Surrogate-model predictions

cubic ZrC (100) on top of tetragonal MgSiAs$_{2}$ (110) by ML-predicted r2SCAN+rVV10 (remark: this method failed a lab check: work of separation) -> work of separation W$_{sep}$ 1.53 J/m²
rhombohedral HgIn (10$\bar{1}$4) on top of orthorhombic Cu$_{2}$CdSiS$_{4}$ (010) by ML-predicted r2SCAN+rVV10 (remark: this method failed a lab check: work of separation) -> work of separation W$_{sep}$ 0.58 J/m²
Pm-3m TiRu(111) on P63/mcm Hf5Si3(0001) by ML-predicted r2SCAN+rVV10 -> work of separation W$_{sep}$ 5.41 J/m²
cubic NdPt$_{2}$ (110) on top of orthorhombic NdRhO$_{3}$ (100) by ML-predicted r2SCAN+rVV10 (remark: this method failed a lab check: work of separation) -> work of separation W$_{sep}$ 3.45 J/m²
hexagonal AlN (11$\bar{2}$0) on top of orthorhombic SnS (100) by ML-predicted r2SCAN+rVV10 -> work of separation W$_{sep}$ 0.59 J/m²
P-3m1 Ag2F(01-11) on Pnnm OsSb2(010) by ML-predicted r2SCAN+rVV10 (remark: this method failed a lab check: work of separation) -> work of separation W$_{sep}$ 1.11 J/m²
orthorhombic PtSi (011) on top of cubic Nb (110) by ML-predicted r2SCAN+rVV10 -> work of separation W$_{sep}$ 3.75 J/m²
cubic TbHg (111) on top of cubic YNi$_{2}$ (111) by ML-predicted r2SCAN+rVV10 -> work of separation W$_{sep}$ 3.55 J/m²
cubic Rh (110) on top of tetragonal Pt$_{3}$Ge (211) by ML-predicted r2SCAN+rVV10 -> work of separation W$_{sep}$ 3.97 J/m²
monoclinic Hf$_{2}$Te (001) on top of tetragonal RuO$_{2}$ (100) by ML-predicted r2SCAN+rVV10 -> work of separation W$_{sep}$ 2.07 J/m²
tetragonal MoB (001) on top of tetragonal Cu$_{2}$CdGeTe$_{4}$ (001) by ML-predicted r2SCAN+rVV10 (remark: this method failed a lab check: work of separation) -> work of separation W$_{sep}$ 1.49 J/m²
I4/mcm Ta2Ni(110) on P-6m2 TaN(11-20) by ML-predicted r2SCAN+rVV10 -> work of separation W$_{sep}$ 4.78 J/m²
orthorhombic Ba$_{2}$ZnAs$_{2}$ (110) on top of trigonal CaMg$_{2}$Sb$_{2}$ (0001) by ML-predicted r2SCAN+rVV10 -> work of separation W$_{sep}$ 0.78 J/m²
CuAu (101) coating on VN (001) by ML-predicted r2SCAN+rVV10 (remark: this method has passed no lab check, and failed one on pairs that react) -> work of separation W$_{sep}$ 1.54 J/m²
cubic HfN (100) on top of hexagonal SrPd$_{5}$ (0001) by ML-predicted r2SCAN+rVV10 -> work of separation W$_{sep}$ 3.42 J/m²
Pca21 ZrO2(100) on Fm-3m Tl2PtCl6(100) by ML-predicted r2SCAN+rVV10 -> work of separation W$_{sep}$ 0.33 J/m²